# Predictions of a model fitted to DFT for possibly hypothetical materials (not calculations)

Compound  Symmetry  System  Method  Remark  Result
Li3AlN2  Ibam  (121) facet  ML-DFT-r2SCAN  -  E_vac − E_VBM 3.24 eV
a-ZrO2–crystalline NbPd interface  -  -  ML-DFT-r2SCAN  a learned potential made the glass; this method failed a lab check  gate electrode EWF 3.94 eV
SrZr0.5Sn0.5O3/BaZr0.75Sn0.25O3 heterojunction on BaSnO3(001)  -  -  an ML model of a dielectric-dependent hybrid + spin-orbit coupling  this method failed a lab check  valence band offset of SrZr0.5Sn0.5O3 with respect to BaZr0.75Sn0.25O3 -0.15 eV
La3V2PAu2O15  P-3  O vacancy  ML-DFT-HSE06  further charges may be stable  acceptor ionization energy (0/-) 2.77 eV
RuCr  Cmmm  -  ML-DFT-r2SCAN  without LO-TO splitting  highest-frequency Γ mode without LO–TO splitting 269 1/cm
Cd3Pt(H2IO3)8·4H2O  P1  -  ML-r2SCAN+rVV10  -  shear modulus μ 12.8 GPa
CaFeTeO6  P312  -  ML-r2SCAN+U and PBEsol+U  -  static k value 14.2
Mg6Zn9Pt15Au10  Cmm2  -  ML-DFT-r2SCAN  -  unscreened plasma frequency 4.53 eV
ordered GeSe0.75Te0.25  Cmmm  (201) facet  ML-RPBE  -  N adsorption energy (RPBE) 1.85 eV
LaSc0.75Y0.25O3/YLuO3 heterojunction on PbHf0.5Ge0.5O3(001)  -  -  an ML model of a dielectric-dependent hybrid + spin-orbit coupling  this method failed a lab check  valence band offset of LaSc0.75Y0.25O3 with respect to YLuO3 -0.36 eV
AgCdF3  Pnma  -  ML-r2SCAN and HSE06  -  high-frequency dielectric constant 2.65
monolayer SnO on RhTe2  -  -  ML-r2SCAN+rVV10 with HSE06 band edges  this method failed a lab check  Φ_Bn 2.22 eV
MgZnMoO4  Imma  -  ML-DFT-HSE06  -  E_form -2.09 eV/atom
BAs (110) on LaBO3 (011)  -  -  ML-r2SCAN+rVV10  this method failed a lab check  W_sep 0.36 J/m^2
non-crystalline Si31.6Y6O42.4N19.9  -  -  ML-r2SCAN+rVV10  a learned potential made the glass  Young's modulus of elasticity 118 GPa
La2ScGa2Co3Ru9  P21/m  -  ML-DFT-r2SCAN  -  bulk modulus B 166 GPa
YCu5 on InGaAs2(001)  -  -  ML-DFT-r2SCAN  -  interface energy 0.01 J/m^2
YMgInSe3  Pm  -  ML-r2SCAN+rVV10  -  E_form -1.44 eV/atom
Cu2MgGeTe2S2  C2  -  ML-DFT-r2SCAN  -  effective mass of holes 0.67 m_0
MgZr3Ti  C2/m  -  ML-DFT-r2SCAN  -  bulk modulus B 80 GPa
NaUO2(AsO4)·4H2O  P4/n  -  ML-r2SCAN+D4  -  predicted band gap E_g 2.94 eV
Y2Cr3Ge4  P21/c  (100) facet  ML-DFT-r2SCAN  -  electron work function 4.31 eV
non-crystalline Ta-Y-Al-O (cation ratio Ta:Y:Al = 54:23:23)  -  -  ML-r2SCAN with HSE06's shift  a learned potential made the glass; this method failed a lab check  predicted Tauc band gap 4.91 eV
FeSi2P4  Pnnm  -  ML-r2SCAN+rVV10  -  effective mass of holes 1.03 m_0
NaCaAlSi2O7  P21  -  ML-DFT-r2SCAN  -  shear modulus μ 46.3 GPa
Fr2WOF5  I4mm  -  ML-r2SCAN+U  -  effective mass of holes 37 m_0
Ba2Li2Co5NiSb6Ir2  F-43m  -  ML-DFT-r2SCAN  -  bulk modulus B 83 GPa
non-crystalline Al40Si2.1O45.1N12.7  -  -  ML-r2SCAN+rVV10  a learned potential made the glass  E_form -2.75 eV/atom
RaCaMnVCd2O10  I4/mmm  -  ML-r2SCAN+U  -  bulk modulus B 100 GPa
Mn2TiGa  Fm-3m  (110) surface  ML-RPBE  -  S adsorption energy (RPBE) -2.63 eV
AlGaAs (Al fraction 0.1875)/In0.1875Al0.25Ga0.5625As0.25P0.75 heterojunction on GaAs(001)  -  -  ML-HSE06 + spin-orbit coupling  this method failed a lab check  valence band offset of Al0.1875Ga0.8125As with respect to In0.1875Al0.25Ga0.5625As0.25P0.75 0.32 eV
Cs3ScAs2  Ibam  -  ML-r2SCAN+rVV10  -  E_form -0.89 eV/atom